ML-r2SCAN shifted to the HSE06 gap gives H6LiSrY (P3) a direct absorption onset at α = 10 μm⁻¹ of 4.8 eV.